Estimated by a model fitted to DFT

wurtzite BeO, Lu on the Be sublattice with substitutional Re on the Be site as its nearest neighbour by ML-estimated HSE06 (remark: shallow levels aren't counted) -> transition level above valence band (+3/+2) 3.09 eV
m-ZrO2, Ga_Zr-Li_Zr pair by surrogate HSE06 (remark: shallow levels aren't counted) -> -2/-4 ionization level above the VBM 2.16 eV
monoclinic HfO2, B on Hf's site next to Mg on Hf's site by estimated HSE06 (remark: shallow levels aren't counted) -> thermodynamic -3/-4 level above the valence band 5.64 eV
wurtzite GaN, Hf in place of one Ga atom paired with a N vacancy by ML-predicted HSE06 (remark: shallow levels aren't counted) -> ε(+1/0) above the valence band maximum 2.41 eV
hafnon (HfSiO4), Cu in place of one Si atom paired with Sn at a Si site by ML-estimated HSE06 (remark: shallow levels aren't counted) -> 0/-1 thermodynamic level (from VBM) 1.5 eV
α-Al2O3, F atom occupying an O site paired with In replacing an Al atom by surrogate HSE06 (remark: shallow levels aren't counted) -> thermodynamic +1/-1 level above the valence band 6.59 eV
zincite (ZnO), Cu_Zn-O_Zn complex by ML-HSE06 (remark: shallow levels aren't counted) -> 0/-1 charge-state transition energy above the VBM 2.15 eV
rutile TiO2, nearest-neighbour configuration of the Na_Ti substitutional defect and interstitial N by surrogate HSE06 (remark: shallow levels aren't counted) -> +2/+1 ionization level above the VBM 0.65 eV
c-BN, C_N-F_i pair by ML-estimated HSE06 (remark: shallow levels aren't counted) -> transition level above valence band (+2/+1) 0.11 eV
hexagonal La2O3 [P-3m1], vacancy left by a missing O atom immediately neighbouring one Cl atom in place of a host O atom by estimated HSE06 (remark: shallow levels aren't counted) -> transition level above valence band (-1/-2) 5.05 eV
zinc-blende GaAs [F-43m], complex of substitutional Cl on the As sublattice and Mo in place of one Ga atom by surrogate HSE06 (remark: shallow levels aren't counted) -> transition level above valence band (0/-1) 1.28 eV
beta-Si3N4, S_N-V_Si complex by estimated HSE06 (remark: shallow levels aren't counted) -> ε(-2/-3) above the valence band maximum 2.97 eV
4H-SiC, nearest-neighbor pair of Mg at a Si site and substitutional B on the Si sublattice by ML-predicted HSE06 (remark: shallow levels aren't counted) -> thermodynamic charge transition level (-2/-3) from the valence band 1.99 eV
HfZrO4 [Pc], Mg substituting for Zr adjacent to a single Be interstitial, an ordered alloy by estimated HSE06 (remark: shallow levels aren't counted) -> E(+2/0) − E_VBM 0.72 eV
elemental silicon-I, pair made of S at a substitutional site and vanadium at a substitutional site by ML-HSE06 (remark: shallow levels aren't counted) -> (+/0) defect level above the top of the valence band 0.95 eV
wurtzite AlN, Sr-on-Al substitution and Y on the Al sublattice side by side by ML-predicted HSE06 (remark: shallow levels aren't counted) -> +1/0 charge-state transition energy above the VBM 0.78 eV
α-quartz GeO2 [P3121], nearest-neighbour configuration of P at a site normally held by Ge and substitutional S on the O site by estimated HSE06 (remark: shallow levels aren't counted) -> transition level above valence band (+1/-1) 4.78 eV
In0.5Ga0.5As, with In and Ga in alternate (001) planes (the real alloy is mostly random), substitutional Mo on the In sublattice next to an extra, interstitial Li atom by ML-estimated HSE06 (remark: shallow levels aren't counted) -> (+2/+1) level measured from the valence band maximum 0.23 eV
rock-salt MgO, copper interstitial next to a manganese interstitial by ML-estimated HSE06 (remark: shallow levels aren't counted) -> ε(+4/+3) − E_V 1.8 eV